body-centered cubic ruthenium, Nb in dilute solid solution | ML-r2SCAN | E_sol relative to the pure solute element: -1.0 eV
bcc nickel, Cu in dilute solid solution | ML-r2SCAN | E_sol relative to the pure solute element: 0.2 eV
bismuth (R-3m, no. 166), Au in dilute solid solution | ML-r2SCAN+rVV10 | E_sol relative to the pure solute element: 0.8 eV
bcc tantalum, P in dilute solid solution | ML-r2SCAN | E_sol relative to the pure solute element: -0.7 eV